Surrogate-model predictions

{"formula": "cubic Ge", "sg": "Fd-3m, No. 227", "case": "vacancy-mediated vanadium diffusion on the Ge sublattice, diamond-cubic, 2+ charge state", "xc": "estimated r2SCAN", "migration barrier [eV]": 1.4}